Estimates, from a fitted model

Columns: ML-estimated bulk modulus [gigapascals]; ML-estimated Debye temperature [K]
F<sub>2</sub> = 4.01 160
BiHSe = 28.9 160
Re0.66Mo0.34 = 338 370
Mg3Bi4Te9 = 36.0 180
Ir0.87Sn0.13O2 = 288 430
Ba<sub>0.92</sub>Ni<sub>4</sub>Sb<sub>5.4</sub>Sn<sub>6.6</sub> = 84 260
La1 Ni4 Sb12 = 86 270
Co1 H6 Sc1 Si2 = 48.9 490
Ir0.9Re0.1 = 353 410
Cr4 N1 = 224 560
SrEr2S4 = 70 280
Ca1 F6 Hf1 = 44.6 300
Mn<sub>2.43</sub>Mg<sub>0.47</sub>Ca<sub>0.12</sub>Al<sub>0.396</sub>Bi<sub>1.584</sub>Ge<sub>3</sub>O<sub>12</sub> = 94 400
Ca<sub>2.85</sub>Ba<sub>0.15</sub>Cr<sub>2</sub>Si<sub>3</sub>O<sub>12</sub> = 162 720
Mg<sub>0.005</sub>Mn<sub>0.045</sub>Be<sub>0.019</sub>Fe<sub>0.931</sub>CO<sub>3</sub> = 118 510
O5 Ru1 Se1 = 41.5 340
Mn2 P2 Yb1 = 73 330
Ba1 Y4 = 27.7 180
Be3 H12 Sr1 Ti1 = 37.4 530
Fe<sub>2.9</sub>Co<sub>0.1</sub>Si = 171 490
La3HoN4 = 131 380
Tb2Mo4S11 = 87 330
Mn0.1Cd0.9Al2Se4 = 44.7 240
Ba3 Dy2 I2 O5 = 52 230